{"formula": "cesium copper zirconium sulfide CsCuZrS3", "sg": "Cmcm", "xc": "ML-DFT-r2SCAN", "electronic permittivity by r2SCAN": 7.15}
{"formula": "La2Na2Ti3O10", "sg": "I4/mmm", "xc": "ML-DFT-HSE06", "electronic permittivity": 4.46}
{"formula": "beryllium iron molybdenum oxide Be2Fe2MoO7", "sg": "Fd-3m", "xc": "ML-r2SCAN+U and HSE06", "electronic permittivity": 5.10}
{"formula": "CsRbMgGeTe4", "sg": "I222", "xc": "ML-DFT-HSE06", "electronic permittivity": 5.32}